{"formula": "V4Zn8Fe3O22", "sg": "P3m1", "case": "at 300 K", "xc": "ML-r2SCAN+U", "frequency at 90% cumulative lattice thermal conductivity [cm-1]": 170}